These notes report only estimates from a machine-learned model of what the named methods would give, not calculations or measurements. Some random noise has been added.

The surrogate r2SCAN functional places the segregation energy per atom (most stable interface position minus a position inside the semiconductor) for one Zn atom in an interstitial position at the junction of PdCu3 and Si(110) (remark: an idealized interface) at about -1.7 eV.
According to surrogate r2SCAN, the energy of segregation (dopant at the optimal interface site minus dopant in the semiconductor) for the C interstitial located at the Si(111)/NiGe boundary (remark: an idealized interface) equals -1.7 eV.
Going by surrogate r2SCAN, the segregation energy (best interface site versus semiconductor bulk, negative values favour pile-up) for the B-on-Si substitution at the Pt (fcc)/Si(111) interface (remark: an idealized interface) should be about -0.4 eV.
The surrogate r2SCAN segregation energy per dopant atom for the WGe2/Ge(111) heterointerface hosting an extra Mn atom between lattice sites (remark: an idealized interface) is -2.5 eV.
Within surrogate r2SCAN, the interface segregation energy (lowest-energy interface site minus semiconductor bulk site) for Ge on the Si sublattice at the Ta2B/Si(001) interface (remark: an idealized interface) comes to 0.3 eV.
What does surrogate r2SCAN give for the segregation energy per atom (most stable interface position minus a position inside the semiconductor) of an extra Ag atom between lattice sites at the junction of Lu3Si5 (AlB2 type with ordered vacancies) and Si(111) (remark: an idealized interface)? about -1.91 eV.
For the interface segregation energy (lowest-energy interface site minus semiconductor bulk site) of Ti at an interstitial site placed at the ScZn12-on-Si(111) interface (remark: an idealized interface), surrogate r2SCAN yields about -1.4 eV.
